This document contains no calculations or measurements, only machine-learned estimates of what each named method would give. Some random noise has been added.

Our estimated HSE06 hybrid DFT estimate of the binding energy of the complex for neutral pair from neutral constituents (isolated defects minus complex) for vanadium on Si's site next to interstitial N in zinc-blende SiGe (F-43m, an ordered alloy) is 2.5 eV.
In estimated HSE06 hybrid DFT, the association energy (> 0 is attractive) for neutral pair from neutral constituents associated with a nearest-neighbor F_{Ge}–Ta_{Ge} pair in diamond-cubic germanium is about 1.93 eV.
Next is the Co_W–Ta_i complex in 2H-WS2, where estimated HSE06 hybrid DFT puts the pair binding energy (neutral defects, positive means attraction) at about 4.8 eV.
The entry for an interface between Ni₃Sn₄ and Si(001) containing the As_Si substitutional defect (remark: an idealized interface) records the estimated r2SCAN meta-GGA interfacial segregation energy (energy at the preferred interface site, taking the semiconductor interior as zero) as about -0.99 eV.
For substitutional Mg located at the Si(111)/Mo₃Si boundary (remark: an idealized interface), we find the estimated r2SCAN meta-GGA dopant segregation energy to be -3.3 eV.
The estimated r2SCAN meta-GGA prediction for the relaxed work of separation of the Nb(110)/HfO₂(101) (tetragonal zirconia structure) interface after the addition of Cr at an areal density of 5.9 nm^-2 (remark: not checked against measurements) is 1.1 J/m^2.
Using estimated HSE06 hybrid DFT, we find that the pair binding energy (neutral pair from neutral constituents, energy cost of separating the pair) for a Re substitutional neighboring W at an interstitial site in diamond-cubic Ge is 2.64 eV.
The interstitial trapping energy for a monovacancy with one N substituted in its first shell in Si-I with a single Ni interstitial attached (remark: all defects neutral), according to estimated HSE06 hybrid DFT, is about 2.8 eV.
For reference, the estimated r2SCAN meta-GGA segregation energy for Al substituting for Si at the interface of Si(001) with an overlayer of Ta₀.₆Si₀.₄O₂.₃ (remark: an idealized interface; a learned potential made the glass) is -0.96 eV.
